Machine-learning estimates for possibly hypothetical materials.

ML-r2SCAN shifted to the HSE06 gap run on Mg3LiSbO6 (space group R-3c, #167) finished: ideal solar cell efficiency η (thickness L = 0.5 μm, direct absorption) = 0 %
ML-r2SCAN+rVV10 shifted to the HSE06 gap run on Pb2CdCs2Fr2I6Br6 (space group P212121, #19) finished: ideal solar cell efficiency η (thickness L = 0.5 μm, direct absorption) = 19 %
ML-r2SCAN shifted to the HSE06 gap run on strontium lutetium oxide (SrLu2O4) (space group Pnma, #62) finished: ideal solar cell efficiency η (thickness L = 0.5 μm, direct absorption) = 0 %
ML-r2SCAN shifted to the HSE06 gap run on Ca2Li2NP (space group P-6m2, #187) finished: ideal solar cell efficiency η (thickness L = 0.5 μm, direct absorption) = 15 %